Estimates only: a machine-learned model predicted what each named method would give, and no value below is a calculation or measurement. Some random noise has been added.

Density functional theory with estimated DFT-r2SCAN puts the relaxed work of separation (impurity left on the energetically preferred surface) for the Sb(0001)/rock salt-structured KCl(001) stack with nitrogen impurities at 6.2e14 cm⁻² between the layers (remark: not checked against measurements) at 0.1 J m-2.
For a system consisting of In₂O₃(110) (bixbyite type) coated with Pd(001), with fluorine at a dose of 2.8e14 cm^-2 at the boundary (remark: this method failed a lab check: a work of adhesion's change between two substrates), the estimated r2SCAN+rVV10 film-substrate work of separation (including relaxation, with the impurity remaining on the surface where it is more stable) is 1.4 J m-2.
Here the work of separation (relaxed separated slabs minus the joined interface, per unit area, with the impurity on its preferred side) for Na(110) in contact with rhombohedral perovskite-structured LaAlO₃(101̄0) across an interface containing 9.3e14 zirconium atoms per square centimetre (remark: not checked against measurements) is given by estimated DFT-r2SCAN as 1.0 J m-2.
The work of separation (relaxed separated slabs minus the joined interface, per unit area, with the impurity on its preferred side) for an interface holding titanium at 8.0 atoms per nm² between Au(111) and Nb-terminated aluminium diboride-structured NbB₂(0001) (remark: not checked against measurements), according to estimated DFT-r2SCAN, is 3.5 J m-2.
We consider the Li(110)/B-terminated aluminium diboride-structured TiB₂(0001) interface after the addition of magnesium at 0.56 monolayer coverage (remark: this method has passed no lab check, and failed one on pairs that react), for which the estimated r2SCAN+rVV10 relaxed film-substrate work of separation is 3.08 J m-2.
The estimated DFT-r2SCAN number for the relaxed separation work of the Ru(0001)/rock salt-structured MgO(110) interface after the addition of a sheet density of 9.6e14 sulfur atoms per cm² (remark: not checked against measurements) is 0.5 J m-2.
For the relaxed interfacial work of separation of the NiAl(110)/orthorhombic perovskite-structured LaScO₃(100) interface after the addition of phosphorus impurities at 1.1e15 cm⁻² (remark: not checked against measurements), estimated DFT-r2SCAN yields 0.61 J m-2.
Next is a film of Co(0001) on fluorite-structured ThO₂(111) with 0.53 ML of fluorine at the interface (remark: not checked against measurements), where estimated DFT-r2SCAN puts the work of separation (relaxed separated slabs minus the joined interface, per unit area, with the impurity on its preferred side) at 1.00 J m-2.
Question: For Os(0001) bonded to TiO₂(100) (rutile type) with 1.3e15 carbon atoms per square centimetre in between (remark: this method failed a lab check: a work of adhesion's change between two substrates), what is the relaxed interfacial work of separation in estimated r2SCAN+rVV10? Answer: about 0.9 J m-2.
Next is monoclinic tungsten trioxide-structured WO₃(010) coated with Re(0001), with sulfur at an areal density of 7.2 nm^-2 at the boundary (remark: this method failed a lab check: a work of adhesion's change between two substrates), where estimated r2SCAN+rVV10 puts the relaxed separation energy per unit area at about 0.3 J m-2.
Note on Pt(111)/Pt-terminated delafossite-structured PtCoO₂(0001) with 0.29 ML of fluorine between film and substrate (remark: this method has passed no lab check, and failed one on pairs that react): relaxed separation work (lower of the values for leaving the impurity on the film or on the substrate) with estimated r2SCAN+rVV10 is 2.5 J m-2.
Turning to TiN(001)/TiO2-terminated cubic perovskite-structured SrTiO₃(001) with titanium at 5.3 atoms per nm² between film and substrate (remark: not checked against measurements), the estimated DFT-r2SCAN work of separation amounts to 1.48 J m-2.
For an interface holding 7.2 hydrogen atoms per square nanometre between Au(111) and fluorite-structured CeO₂(110) (remark: this method failed a lab check: a work of adhesion's change between two substrates), we find the estimated r2SCAN+rVV10 interfacial work of separation (both surfaces relaxed, impurity retained by the one that binds it more strongly) to be 1.0 J m-2.
Using estimated r2SCAN+rVV10, we find that the work of separation after relaxation for the Rh(111)/HfO₂(001) (tetragonal zirconia type) stack with boron at 1/2 monolayer coverage between the layers (remark: this method failed a lab check: a work of adhesion's change between two substrates) is 2.30 J m-2.
Within the estimated DFT-r2SCAN approximation, the relaxed separation work for an interface holding 2.5 atoms of carbon per square nanometre between Cu(111) and tugarinovite-structured MoO₂(010) (remark: not checked against measurements) takes the value 1.3 J m-2.
